# Output of a DFT surrogate for possibly hypothetical materials (not calculations)

[ML-r²SCAN and HSE06] Ta2AlAsO8 (space group #115): static εr = 30